Surrogate-model predictions

Crystal	Theory	Work of separation [J/m²]
orthorhombic BaCl₂(100) on cubic CdTe(110)	surrogate r²SCAN+rVV10	0.35